# Machine-learning estimates for materials that may not exist

ML-DFT-r2SCAN gives In5Ni3Zn2Li5O15 (Cm, monoclinic) (remark: without LO-TO splitting) a highest phonon wavenumber at q = 0 (without LO–TO splitting) of 621 cm^-1.
ML-DFT-r2SCAN predicts that CuZn2Ta2O8 (P-1, triclinic) (remark: without LO-TO splitting) has a highest phonon wavenumber at q = 0 (without LO–TO splitting) of 825 cm^-1.
ML-DFT-r2SCAN gives strontium fluoride (Fm-3m, cubic) (remark: without LO-TO splitting) a highest phonon wavenumber at q = 0 (without LO–TO splitting) of 286 cm^-1.
ML-DFT-r2SCAN predicts that CdAg2SiS4 (I4/mmm, tetragonal) (remark: without LO-TO splitting) has a highest phonon wavenumber at q = 0 (without LO–TO splitting) of 515 cm^-1.
ML-r2SCAN+U gives V8Mn2LaSr2O22 (P-62m, hexagonal) (remark: without LO-TO splitting) a highest phonon wavenumber at q = 0 (without LO–TO splitting) of 823 cm^-1.
ML-DFT-r2SCAN gives BaCaBr4 (Pc) (remark: without LO-TO splitting) a highest phonon wavenumber at q = 0 (without LO–TO splitting) of 199 cm^-1.
ML-DFT-r2SCAN gives Pd2SrGe2 (I4/mmm, tetragonal) (remark: without LO-TO splitting) a highest phonon wavenumber at q = 0 (without LO–TO splitting) of 198 cm^-1.
ML-DFT-r2SCAN predicts that BaTiNb2Pb2N2O8 (P-1) (remark: without LO-TO splitting) has a highest phonon wavenumber at q = 0 (without LO–TO splitting) of 960 cm^-1.
ML-r2SCAN+rVV10 predicts that NdLiS2 (R-3m, rhombohedral) (remark: without LO-TO splitting) has a highest phonon wavenumber at q = 0 (without LO–TO splitting) of 307 cm^-1.
ML-r2SCAN+U gives TiCu3O4 (P21/c, monoclinic) (remark: without LO-TO splitting) a highest phonon wavenumber at q = 0 (without LO–TO splitting) of 739 cm^-1.
ML-r2SCAN+rVV10 predicts that Rh3CrNa4S8 (R-3m, rhombohedral) (remark: without LO-TO splitting) has a highest phonon wavenumber at q = 0 (without LO–TO splitting) of 349 cm^-1.
ML-DFT-r2SCAN predicts that Au5PdY6 (Cmmm, orthorhombic) (remark: without LO-TO splitting) has a highest phonon wavenumber at q = 0 (without LO–TO splitting) of 166 cm^-1.
ML-DFT-r2SCAN gives BaLa2Sc2O7 (P42/mnm) (remark: without LO-TO splitting) a highest phonon wavenumber at q = 0 (without LO–TO splitting) of 698 cm^-1.
ML-DFT-r2SCAN gives Mg3SrO4 (Cmmm, orthorhombic) (remark: without LO-TO splitting) a highest phonon wavenumber at q = 0 (without LO–TO splitting) of 614 cm^-1.
ML-DFT-r2SCAN gives AuCo3 (P312, trigonal) (remark: without LO-TO splitting) a highest phonon wavenumber at q = 0 (without LO–TO splitting) of 256 cm^-1.
ML-DFT-r2SCAN predicts that Mg2WPt9 (P4/mmm) (remark: without LO-TO splitting) has a highest phonon wavenumber at q = 0 (without LO–TO splitting) of 244 cm^-1.
ML-r2SCAN+rVV10 gives ordered BaTe0.2Se0.1S0.7 (P21, monoclinic) (remark: without LO-TO splitting) a highest phonon wavenumber at q = 0 (without LO–TO splitting) of 221 cm^-1.
ML-DFT-r2SCAN predicts that MgAs2O6 (P63mc) (remark: without LO-TO splitting) has a highest phonon wavenumber at q = 0 (without LO–TO splitting) of 799 cm^-1.
ML-DFT-r2SCAN predicts that Sc2Se2Te (C2/m, monoclinic) (remark: without LO-TO splitting) has a highest phonon wavenumber at q = 0 (without LO–TO splitting) of 285 cm^-1.
ML-r2SCAN+U gives HfZn2NiPo2O9 (Imma) (remark: without LO-TO splitting) a highest phonon wavenumber at q = 0 (without LO–TO splitting) of 687 cm^-1.
ML-r2SCAN+rVV10 gives RbYZnSe3 (Cmcm) (remark: without LO-TO splitting) a highest phonon wavenumber at q = 0 (without LO–TO splitting) of 243 cm^-1.
ML-DFT-r2SCAN gives Sc4N2Se3 (C2/m, monoclinic) (remark: without LO-TO splitting) a highest phonon wavenumber at q = 0 (without LO–TO splitting) of 715 cm^-1.
ML-r2SCAN+U predicts that BeMgO2 (Cmc21, orthorhombic) (remark: without LO-TO splitting) has a highest phonon wavenumber at q = 0 (without LO–TO splitting) of 863 cm^-1.
ML-r2SCANh gives In2Nb2La6CaO18 (P21, monoclinic) (remark: without LO-TO splitting) a highest phonon wavenumber at q = 0 (without LO–TO splitting) of 753 cm^-1.